According to ML-r2SCAN+rVV10, rhombohedral Y₅BiP₄ (R3̄m, #166) has a bulk modulus B0 of 85 GPa.
According to ML-r2SCAN, tetragonal Na₁₅Mg₆Sn₄Te₁₂ (P4/nmm, #129) has a bulk modulus B0 of 26 GPa.